Surrogate-model predictions

the P2$_1$/m Ir$_4$Si$_5$ (001)/Fm$\bar{3}$m Co$_2$FeGa (111) interface was studied in ML-estimated r2SCAN+rVV10, where its work of separation W$_{sep}$ equals 4.59 J m⁻². Within ML-estimated r2SCAN+rVV10, the F$\bar{4}$3m CuI (100)/R$\bar{3}$m RbLaO$_2$ (10$\bar{1}$4) interface is found to have a work of separation W$_{sep}$ of 0.55 J m⁻². P63/mmc BaAgSb(0001) on R-3 CaSnO3(0001) was studied in ML-estimated r2SCAN+rVV10, where its work of separation W$_{sep}$ equals 0.99 J m⁻². the Pm$\bar{3}$m BaNbO$_3$ (100)/P6$_3$/mmc Pt$_2$B (0001) interface was studied in ML-estimated r2SCAN+rVV10, where its work of separation W$_{sep}$ equals 2.37 J m⁻². Au (001) bonded to B-terminated CuAl2-structured Mo$_2$B (001) was studied in ML-estimated r2SCAN+rVV10 (remark: this method has passed no lab check, and failed one on pairs that react), where its work of separation W$_{sep}$ equals 2.94 J m⁻². R-3m B13C2(0001) on Fddd TiSi2(010) was studied in ML-estimated r2SCAN+rVV10, where its work of separation W$_{sep}$ equals 3.43 J m⁻². Within ML-estimated r2SCAN+rVV10, the P4/mmm FePt (001)/Pm$\bar{3}$m YbIn (110) interface is found to have a work of separation W$_{sep}$ of 2.94 J m⁻². Within ML-estimated r2SCAN+rVV10, Pnma Ir3Si4(100) on P43212 Y2Ge2O7(100) (remark: this method failed a lab check: work of separation) is found to have a work of separation W$_{sep}$ of 1.94 J m⁻². the R$\bar{3}$c Ga$_2$O$_3$ (10$\bar{1}$1)/P2/c ScNbO$_4$ (010) interface was studied in ML-estimated r2SCAN+rVV10, where its work of separation W$_{sep}$ equals 1.4 J m⁻². Within ML-estimated r2SCAN+rVV10, Fm-3m YPo(100) on I41md TaP(001) is found to have a work of separation W$_{sep}$ of 2.09 J m⁻². Within ML-estimated r2SCAN+rVV10, the Cmc2$_1$ Ca$_3$Ti$_2$O$_7$ (100)/Fm$\bar{3}$m LaN (100) interface is found to have a work of separation W$_{sep}$ of 1.94 J m⁻². Within ML-estimated r2SCAN+rVV10, the P6$_3$/mmc Er (10$\bar{1}$0)/Pm$\bar{3}$m NbRh$_3$ (100) interface is found to have a work of separation W$_{sep}$ of 4.39 J m⁻². Within ML-estimated r2SCAN+rVV10, Au (111) bonded to B-terminated aluminium diboride-structured MgB$_2$ (0001) (remark: this method has passed no lab check, and failed one on pairs that react) is found to have a work of separation W$_{sep}$ of 2.88 J m⁻². Cmcm VB(111) on P63mc ZnO(10-10) was studied in ML-estimated r2SCAN+rVV10 (remark: this method failed a lab check: work of separation), where its work of separation W$_{sep}$ equals 1.99 J m⁻². Within ML-estimated r2SCAN+rVV10, the P4/mmm NbIr (100)/Cmcm ZrSi$_2$ (021) interface is found to have a work of separation W$_{sep}$ of 4.43 J m⁻². Within ML-estimated r2SCAN+rVV10, the P2$_1$/c Co$_2$Al$_9$ (101)/R$\bar{3}$m Ti$_5$Al$_2$C$_3$ (0001) interface is found to have a work of separation W$_{sep}$ of 4.11 J m⁻². Within ML-estimated r2SCAN+rVV10, Al(111) on BiOCl(001) (matlockite structure) (remark: this method failed a lab check: a work of adhesion's change between two substrates) is found to have a work of separation W$_{sep}$ of 0.32 J m⁻². Fd-3m C(111) on Fm-3m Li2S(111) was studied in ML-estimated r2SCAN+rVV10, where its work of separation W$_{sep}$ equals 0.94 J m⁻². Within ML-estimated r2SCAN+rVV10, the I$\bar{4}$2d CuInTe$_2$ (001)/Fm$\bar{3}$m NaF (100) interface is found to have a work of separation W$_{sep}$ of 0.13 J m⁻². Within ML-estimated r2SCAN+rVV10, the P4$_2$/mnm TaO$_2$ (110)/Fm$\bar{3}$m Ag (111) interface is found to have a work of separation W$_{sep}$ of 0.92 J m⁻². Within ML-estimated r2SCAN+rVV10, the F$\bar{4}$3m GaSb (111)A/P6$_3$/mmc MoSe$_2$ (0001) interface is found to have a work of separation W$_{sep}$ of 0.27 J m⁻². the I4$_1$md NbAs (001)/Pm$\bar{3}$m TiIr$_3$ (100) interface was studied in ML-estimated r2SCAN+rVV10, where its work of separation W$_{sep}$ equals 5.49 J m⁻². the Pnma SrHfO$_3$ (001)/Imma BaPbO$_3$ (001) interface was studied in ML-estimated r2SCAN+rVV10, where its work of separation W$_{sep}$ equals 2.77 J m⁻². Within ML-estimated r2SCAN+rVV10, Cc Ga2Se3(010) on Amm2 BaTiO3(010) is found to have a work of separation W$_{sep}$ of 0.99 J m⁻². Within ML-estimated r2SCAN+rVV10, the Im$\bar{3}$m Nb (110)/P6$_3$/mmc PtSb (10$\bar{1}$0) interface is found to have a work of separation W$_{sep}$ of 2.97 J m⁻². the Pm$\bar{3}$n Mo$_3$Si (110)/Ccce AuSn$_4$ (110) interface was studied in ML-estimated r2SCAN+rVV10, where its work of separation W$_{sep}$ equals 3.45 J m⁻². Within ML-estimated r2SCAN+rVV10, Cmcm CaAg(001) on Fm-3m CoSi2(111) is found to have a work of separation W$_{sep}$ of 2.18 J m⁻². Within ML-estimated r2SCAN+rVV10, P-4m2 AlInAs2(100) [zincblende (110)] on F-43m CuI(110) is found to have a work of separation W$_{sep}$ of 1.01 J m⁻². the Fm$\bar{3}$m PtIn$_2$ (110)/Pm$\bar{3}$m NiAl (110) interface was studied in ML-estimated r2SCAN+rVV10, where its work of separation W$_{sep}$ equals 2.28 J m⁻². Within ML-estimated r2SCAN+rVV10, the P6$_3$/mmc Ti$_2$AlN (0001)/P4/nmm CaHBr (001) interface (remark: this method failed a lab check: work of separation) is found to have a work of separation W$_{sep}$ of 0.44 J m⁻². Within ML-estimated r2SCAN+rVV10, the P$\bar{4}$m2 HgCdTe$_2$ (001) [zincblende (100)]/Fm$\bar{3}$m NaF (100) interface is found to have a work of separation W$_{sep}$ of 0.26 J m⁻². Within ML-estimated r2SCAN+rVV10, the C2/m Ni$_3$Sn$_4$ (100)/P$\bar{3}$m1 Sm$_2$O$_2$Se (01$\bar{1}$1) interface (remark: this method failed a lab check: work of separation) is found to have a work of separation W$_{sep}$ of 1.31 J m⁻².